# Neural-network predictions for materials that may not exist (not simulated directly)

CrSbS (R3); ML-GW (G0W0 from r²SCAN); predicted band gap: 0.8 eV
Zr8RbFr3Br20 (Fddd); ML-HSE06; predicted band gap: 1.2 eV
C12HNF10 (C2); ML-HSE06; predicted band gap: 3.6 eV
GaBiO4 (Cmmm); ML-HSE06 with spin-orbit coupling; predicted band gap: 0.9 eV
Lu2Sn2O7 (Fd-3m); ML-HSE06; predicted band gap: 4.4 eV
ThIn2Hg6Ir2O2 (P4mm); ML-HSE06; predicted band gap: 0.0 eV
OsMgF6 (P-1); ML-HSE06; predicted band gap: 2.3 eV
CuC6S3N7 (C2/m); an ML model of an optimally tuned hybrid; predicted band gap: 3.0 eV
Rh3HS4 (C2/m); ML-HSE06; predicted band gap: 1.2 eV
Ba2LuGe2O2Se4F3 (P4/mmm); ML-HSE06; predicted band gap: 2.0 eV
SnNb3O6 (P63/mcm); ML-HSE06; predicted band gap: 0.0 eV
SnGa6S10 (C2); ML-HSE06; predicted band gap: 2.9 eV
Pb4SrSe5 (I4/mmm); ML-DD-RSH-CAM with spin-orbit coupling; predicted band gap: 0.7 eV
CoSrSbBr (R-3m); ML-HSE06; predicted band gap: 0.3 eV
CuZr2Si (I4/m); ML-HSE06; predicted band gap: 0.0 eV
In3Sc2YSe6 (C2/m); ML-DD-r²SCANH with spin-orbit coupling; predicted band gap: 0.9 eV